Machine-learning estimates, not calculations

Within estimated r2SCAN+rVV10, orthorhombic YCuS2(100) covered by cubic MgAg(110) (remark: this method failed a lab check: work of separation) is found to have an interfacial work of separation of 0.82 J/m2.
hexagonal Hf3Al3C5(0001) covered by L12 ThRh3(111) was studied in estimated r2SCAN+rVV10, where its interfacial work of separation equals 3.7 J/m2.